A machine-learned model estimated all of the following values to approximate the stated functional; they are not calculations or measurements. Some random noise has been added.

ML-estimated HSE06 predicts the pair dissociation energy (energy needed to split the neutral pair into isolated neutral defects) for the nearest-neighbour pair of Ta occupying one Si site and Pd at an interstitial site in SiGe to be about 1.3 eV.
Estimated capture energy (drop in energy on adding one neutral interstitial to the neutral cluster) for one Ta atom in an interstitial position added to a complex of one vacancy and one As on adjoining lattice sites in silicon (ML-estimated HSE06): 3.2 eV.
The ML-estimated HSE06 binding energy (separated minus paired, all defects neutral) for Fe at a site normally held by Ge immediately neighbouring the Ni interstitial in Ge (Fd-3m) is 1.7 eV.
The ML-estimated HSE06 number for the binding energy (energy released when two neutral defects form a neutral pair) of Sb on the Ge sublattice paired with the Pd-on-Si substitution at nearest-neighbour distance in SiGe (F-43m) is 1.5 eV.
The ML-estimated HSE06 value of the neutral binding energy (referenced to the two isolated neutral defects, positive if pairing is favoured) for an interstitial C atom as a nearest neighbour of Sn on the Ge sublattice in SiGe is 0.3 eV.
The binding energy of the added interstitial that ML-estimated HSE06 assigns to one Li atom in an interstitial position held at a vacant site bordered by four Si in substitutional positions in Ge (remark: all defects neutral) is 1.4 eV.
We report the ML-estimated HSE06 neutral-interstitial binding energy for silicon containing a single O interstitial attached to the vacancy-dopant cluster C3V as 1.4 eV.
Going by ML-estimated HSE06, the complex binding energy (sum of the two neutral formation energies minus that of the neutral pair) for interstitial Hf and Mg at a site normally held by Ge side by side in germanium should be 1.9 eV.
The value we adopt for the ML-estimated HSE06 pair binding energy (energy of the isolated neutral defects minus that of the neutral pair) of the 1NN complex of the O-on-Ge substitution with the O_i defect in SiGe, ordered as zinc blende (the real alloy is random) is 2.6 eV.
The value we adopt for the ML-estimated HSE06 defect binding energy (pair and separate parts all uncharged, positive means bound) of substitutional Zn on the Si site paired with Sc at a site normally held by Si at nearest-neighbour distance in Si is 1.7 eV.
Based on ML-estimated HSE06, the attachment energy (one extra neutral interstitial joining a neutral cluster, positive if bound) for the Pd_i defect bound to the vacancy-centred GaV cluster in germanium is estimated at 2.8 eV.
The ML-estimated HSE06 functional places the interstitial trapping energy for an extra Nb atom between lattice sites bound to the vacancy-centred As3V cluster in Si (remark: all defects neutral) at 2.43 eV.
Note on a single SB2V defect in Ge (Fd-3m): total binding energy (energy released on assembling the neutral cluster from isolated neutral defects) with ML-estimated HSE06 is 2.54 eV.
Next is a defect pair in SiGe with F on the Ge sublattice next to substitutional F on the Ge site, where ML-estimated HSE06 puts the pair binding energy (energy of the isolated neutral defects minus that of the neutral pair) at 1.79 eV.
Within ML-estimated HSE06, the interstitial-to-cluster binding energy for a monovacancy with one In substituted in its first shell in germanium with an extra F atom between lattice sites attached (remark: all defects neutral) comes to 1.5 eV.
In the ML-estimated HSE06 description of the nearest-neighbour configuration of Ta on a host lattice site and a substitutional F atom in silicon (remark: all defects neutral), the defect-pair binding energy is 2.3 eV.
